Properties predicted by machine learning for materials that may not exist (not first-principles results).

compound, method, remark, result
amorphous Si80La13Sc7 oxide, ML-r2SCAN, a learned potential made the glass, estimated electronic band gap taking tail states into account 4.5 eV
"a-AlTiOxNy (Al:Ti = 85:15, O:N = 89:11)", ML-r²SCAN with HSE06's shift, a learned potential made the glass; this method failed a lab check, estimated E_Tauc 4.1 eV